ML-HSE06 gives Rb2Y2Ge3Se7 [P-1] an estimated bandgap energy of 1.94 eV.
an ML model of an optimally tuned hybrid with spin-orbit coupling gives antimony nitride [P63mc, No. 186] an estimated bandgap energy of 1.53 eV.
ML-HSE06 gives MnB12H12 [C2/m, No. 12] an estimated bandgap energy of 4.75 eV.
ML-DD-r²SCANH with spin-orbit coupling predicts that CdBeSi2N4 [Pc, No. 7] has an estimated bandgap energy of 5.24 eV.
ML-HSE06 predicts that potassium orthogermanate [P21/c, No. 14] has an estimated bandgap energy of 4.59 eV.
ML-DD-r²SCANH with spin-orbit coupling predicts that Fr2KZrOF5 [I4mm] has an estimated bandgap energy of 8.83 eV.
ML-HSE06 predicts that Sr4NiPd3B4N4 [P-42m, No. 111] has an estimated bandgap energy of 0.00 eV.
ML-HSE06 predicts that Ag3InSc20Te32 [I-42m, No. 121] has an estimated bandgap energy of 0.58 eV.
ML-GW (G0W0@r²SCAN) predicts that SmGeO2N [Pmn21, No. 31] (remark: 4f levels left out) has an estimated bandgap energy of 4.60 eV.
ML-HSE06 gives Ba3UNp2N6 [C2/m] an estimated bandgap energy of 0.00 eV.
ML-HSE06 predicts that Mg2PoO4 [Fd-3m, No. 227] has an estimated bandgap energy of 3.46 eV.
ML-HSE06 gives Mg2Lu3VO9 [Cmcm, No. 63] an estimated bandgap energy of 2.95 eV.
ML-HSE06 predicts that MgZn2Te2Se [P3m1] has an estimated bandgap energy of 2.25 eV.
ML-HSE06 gives Li4NbV2SiSe10 [P-4m2, No. 115] an estimated bandgap energy of 1.22 eV.
ML-HSE06 predicts that Sc6C2S [P-31m, No. 162] has an estimated bandgap energy of 0.00 eV.
ML-HSE06 predicts that BaPuI4Br2 [Cm, No. 8] has an estimated bandgap energy of 1.31 eV.
ML-HSE06 predicts that C9H12LiNO3 [P-1, No. 2] has an estimated bandgap energy of 4.41 eV.
ML-DD-r²SCANH with spin-orbit coupling gives C2H6AlBr3Te [Pbcm, No. 57] an estimated bandgap energy of 6.23 eV.
ML-HSE06 gives PdW17Se36 [P-6m2] an estimated bandgap energy of 0.14 eV.
ML-HSE06 predicts that Cd2Ca7(O2)(OH)16 [C2/m] has an estimated bandgap energy of 4.70 eV.
ML-HSE06 predicts that MgCa4O5 [C2/m] has an estimated bandgap energy of 5.57 eV.
ML-HSE06 predicts that Sr2CaSO6 [Fm-3m] has an estimated bandgap energy of 5.77 eV.
ML-GW (G0W0@HSE06) predicts that HfZrSb [P4/nmm] has an estimated bandgap energy of 0.27 eV.
ML-PBE0 gives SrHgP2O7 [P21/c, No. 14] an estimated bandgap energy of 5.02 eV.
ML-HSE06 gives Li2BaCaP2 [P-3m1] an estimated bandgap energy of 1.40 eV.
ML-HSE06 predicts that Ni2Zr2Sb2OF2 [I4/mmm, No. 139] has an estimated bandgap energy of 0.00 eV.
ML-HSE06 predicts that K2PbBr6 [P-1, No. 2] has an estimated bandgap energy of 1.59 eV.
ML-HSE06 predicts that K3NaU3O8 [R-3m, No. 166] has an estimated bandgap energy of 2.19 eV.
ML-HSE06 gives LiYZrON2 [P3m1, No. 156] an estimated bandgap energy of 3.07 eV.
ML-DD-r²SCANH with spin-orbit coupling predicts that Sn2O(CrO4) [P-421c, No. 114] has an estimated bandgap energy of 2.01 eV.
ML-GW (G0W0@r²SCAN) predicts that K2HfAl2H2O7 [P-1, No. 2] has an estimated bandgap energy of 7.54 eV.
ML-HSE06 predicts that Na9Si3Ge5S18 [F222, No. 22] has an estimated bandgap energy of 1.28 eV.